Ta2Ni/BP(110) interface by ML-r²SCAN -> interfacial energy per unit area (γ_int) 1.3 J m⁻²
Ni(111)/WO3(001) (monoclinic tungsten trioxide structure) by ML-r2SCAN+rVV10 with HSE06 band edges -> electron Schottky barrier 0.2 eV
monoclinic BiHgDyTe4 (space group P2/m) by ML-HSE06 -> formation energy from the elements -0.7 eV/atom
glassy 44.9Ta2O5-26.1SiO2-18.8HfO2-10.1MgO (mol%) by ML-r2SCAN+rVV10 (remark: a learned potential made the glass) -> density ρ 6.7 g/cm³
rhombohedral MoSrF6 (space group R-3) by ML-r2SCAN+U (remark: without LO-TO splitting) -> highest phonon wavenumber at q = 0 (without LO–TO splitting) 609 1/cm
orthorhombic PtNi2In2Sc9Mg4 (space group Pmmm) by ML-r²SCAN -> plasma frequency ωp 2.4 eV
orthorhombic ordered Sr0.5Ca0.5O (space group Cmcm), native O interstitial by ML-r2SCAN with HSE06 band edges (remark: further charges may be stable) -> transition level ε(0/-1) measured from the VBM 2.7 eV
monoclinic ScLaSr2O5 (space group P21/c) by ML-r²SCAN -> me* 1.1 m_0
Na2SeO3 (space group P21/c), Na migration by the vacancy mechanism, charge: 1, path: the easiest by ML-r2SCAN on a learned potential's paths -> Em 0.5 eV
MgO0.61N0.26 on 4H-SiC by ML-r2SCAN with hybrid band edges (remark: a learned potential made the glass; this method failed a lab check) -> band offset CBM(Mg1O0.61N0.26) − CBM(4H-SiC) -1.1 eV
film of Mo3In on ZrO2 by ML-r²SCAN (remark: a learned potential made the glass) -> unrelaxed W_sep 1.1 J m⁻²
triclinic ordered Cs2Ta0.4Nb0.6AgSe4 (space group P1), (02-1) surface plane by ML-r2SCAN+rVV10 -> surface energy 0.2 J m⁻²